# Output of a DFT surrogate

We ran ML-r2SCAN on Ti15TaSi16 (space group Cm) and found that its predicted band-gap energy is 0.00 eV.